# A fitted model's guesses for known or invented materials

With ML-r2SCAN+rVV10, we obtain for bilayer NbS2I2 (remark: this method failed a lab check) a reversible work of separation per unit interface area of 0.225 J/m^2.
Calculations on paired O-on-Au and Au-on-O antisites in Au2O3 (gold(III) oxide) [Pbcn] (charge: 0) with ML-DFT-r2SCAN yield a defect formation energy E_form of a closely spaced antisite pair of 4.40 eV.
Calculations on an InAl4N5(10-5) slab [P21] with an ML model of the study of adsorption in HSE06 (starting from r2SCAN's structures) yield a H2O adsorption energy (HSE06) of -1.33 eV.
With ML-DFT-r2SCAN, we obtain for Li5Sc5SiSb5 [Pmmm] an elastic shear modulus of 42.5 GPa.
With ML-r2SCAN+rVV10, we obtain for a CdGa4As4S(11-20) slab [R3m] an IP of 5.35 eV.
With ML-r2SCAN+rVV10 with HSE06 band edges, we obtain for P2/c ScNbO4(110) on Fm-3m NaI(100) a VBO (ScNbO4 relative to NaI) of -2.11 eV.
Calculations on amorphous Al2O3-Y2O3 (35 mol% Y2O3, balance Al2O3) with ML-DFT-r2SCAN (remark: a learned potential made the glass) yield a zero-frequency dielectric constant of 12.0.
Calculations on Zr3Pd3Sb4 [I-43d] with ML-DFT-r2SCAN yield an elastic shear modulus of 50 GPa.